- Ti₃Al₂Tl₂Os₉Pd₅ (Cmmm): ML-DFT (r2SCAN) plasma frequency 3.23 eV
- SrAlCa6 (P4/mmm): ML-DFT (r2SCAN) plasma frequency 3.00 eV
- Y8Ga3Fe9AgPt2 (C2/m): ML-DFT (r2SCAN) plasma frequency 1.83 eV
- Fe5Pd3 (R-3m): ML-DFT (r2SCAN) plasma frequency 5.98 eV
- Mg₅In (P4/mmm): ML-DFT (r2SCAN) plasma frequency 8.02 eV
- AcAu₂Zn₅ (Immm): ML-DFT (r2SCAN) plasma frequency 5.51 eV
- ZrNi₅Zn₄ (R3m): ML-DFT (r2SCAN) plasma frequency 3.97 eV
- Y₃Pd₂Ga₃ (Cmcm): ML-DFT (r2SCAN) plasma frequency 3.09 eV
- Nb4Ge2N (Pbam): ML-DFT (r2SCAN) plasma frequency 3.29 eV
- Zr₂Ta₃Ti₄Zn₂Cu (P2₁/m): ML-DFT (r2SCAN) plasma frequency 2.37 eV
- Nb₃Fe₂CoC (Fd3̄m): ML-DFT (r2SCAN) plasma frequency 1.95 eV
- Gd₉Lu₃Ta₃Pd (I4̄m2): ML-r2SCAN+rVV10 plasma frequency 1.72 eV